Machine-learning estimates, not calculations

## cubic Y2O3, complex formed by gallium at the yttrium position and the oxygen vacancy
ML-estimated hybrid DFT (HSE06) results
remark: shallow levels aren't counted
trap level Et − Ev (+2/+1): 3.39 eV

## GaP, complex formed by hafnium at the gallium position and an interstitial nickel atom
estimated hybrid DFT (HSE06) results
complex binding energy (positive if bound) for (Hf_{Ga}-Ni_{i})[+1] formed from Hf_{Ga}[+1] + Ni_{i}[0]: 0.13 eV

## Al2O3 (space group R-3c), Si migration by the interstitial mechanism, corundum, charge -2
ML-estimated DFT (r2SCAN) results
migration barrier: 1.98 eV

## hafnon (HfSiO4), complex formed by germanium at the hafnium position and yttrium at the hafnium position
ML-hybrid DFT (HSE06) results
complex binding energy (positive if bound) for (Ge_{Hf}-Y_{Hf})[−1] formed from Ge_{Hf}[0] + Y_{Hf}[−1]: 0.12 eV

## β-Si3N4, complex formed by carbon at the nitrogen position and zinc at the silicon position
ML-predicted hybrid DFT (HSE06) results
complex binding energy (positive if bound) for neutral defects: 2.07 eV

## Si, complex formed by an interstitial manganese atom and an interstitial oxygen atom
estimated hybrid DFT (HSE06) results
remark: shallow levels aren't counted
trap depth Ec − Et (+2/+1): 0.94 eV

## rutile SnO2, complex formed by selenium at the oxygen position and strontium at the tin position
estimated hybrid DFT (HSE06) results
remark: shallow levels aren't counted
trap depth Ec − Et (+3/+2): 2.15 eV

## LaAlO3 (space group R-3c), Ca migration by the interstitial mechanism, rhombohedral, charge +2
estimated hybrid DFT (HSE06) results
migration barrier: 1.34 eV

## AlN, complex formed by germanium at the aluminum position and an interstitial chromium atom
ML-estimated hybrid DFT (HSE06) results
complex binding energy (positive if bound) for neutral defects: 1.37 eV

## Si2N2O (space group Cmc21), Be on Si's site next to C on Si's site
ML-predicted hybrid DFT (HSE06) results
remark: shallow levels aren't counted
acceptor ionization energy (0/−1): 1.13 eV

## baddeleyite (ZrO2), complex formed by magnesium at the zirconium position and an interstitial carbon atom
estimated hybrid DFT (HSE06) results
complex binding energy (positive if bound) for neutral defects: 5.09 eV

## SnO (space group P4/nmm), K migration by the interstitial mechanism, tetragonal, charge +1
estimated DFT (r2SCAN) results
migration barrier: 0.53 eV

## MgO, vacancy-assisted diffusion of substitutional iodine on oxygen sites, q = +1
ML-predicted hybrid DFT (HSE06) results
migration barrier: 4.53 eV

## 4H-SiC, complex formed by sulfur at the carbon position and an interstitial nickel atom
ML-estimated hybrid DFT (HSE06) results
complex binding energy (positive if bound) for Fermi level at the conduction band minimum: 0.92 eV

## hexagonal La2O3, complex formed by magnesium at the lanthanum position and an interstitial manganese atom
ML-predicted hybrid DFT (HSE06) results
remark: shallow levels aren't counted
trap depth Ec − Et (+2/+1): 2.88 eV

## bixbyite In2O3, complex formed by potassium at the indium position and sulfur at the oxygen position
ML-hybrid DFT (HSE06) results
remark: shallow levels aren't counted
trap level Et − Ev (0/−2): 2.44 eV

## beta-Ga2O3 (space group C2/m), Mg on Ga's site next to W on Ga's site
ML-hybrid DFT (HSE06) results
remark: shallow levels aren't counted
trap level Et − Ev (+2/+1): 2.19 eV

## ZrSiO4 (space group I41/amd), complex formed by zinc at the zirconium position and an interstitial carbon atom
ML-estimated hybrid DFT (HSE06) results
complex binding energy (positive if bound) for Fermi level at the valence band maximum: 1.84 eV

## GeO2 (space group P42/mnm), Br migration by the interstitial mechanism, rutile, charge +3
ML-predicted DFT (r2SCAN) results
migration barrier: 1.36 eV

## ZnO, complex formed by carbon at the oxygen position and niobium at the zinc position
ML-estimated hybrid DFT (HSE06) results
remark: shallow levels aren't counted
trap level Et − Ev (+2/+1): 1.94 eV

## CaF2 (space group Fm-3m), Pd migration by the interstitial mechanism, fluorite-type, charge 0
ML-estimated DFT (r2SCAN) results
migration barrier: 0.77 eV

## monoclinic HfO2 (space group P21/c), Re on Hf's site next to Sn on Hf's site
estimated hybrid DFT (HSE06) results
complex binding energy (positive if bound) for (Re_{Hf}-Sn_{Hf})[−4] formed from Re_{Hf}[−2] + Sn_{Hf}[−2]: -0.63 eV

## 2H-WSe2 (space group P63/mmc), S on Se's site next to Sn on W's site
estimated hybrid DFT (HSE06) results
complex binding energy (positive if bound) for (S_{Se}-Sn_{W})[−2] formed from S_{Se}[0] + Sn_{W}[−2]: 0.07 eV

## InGaZnO4 (space group P2/m), complex formed by calcium at the gallium position and niobium at the indium position, modeled as an ordered alloy
estimated hybrid DFT (HSE06) results
complex binding energy (positive if bound) for (Ca_{Ga}-Nb_{In})[+2] formed from Ca_{Ga}[0] + Nb_{In}[+2]: 0.26 eV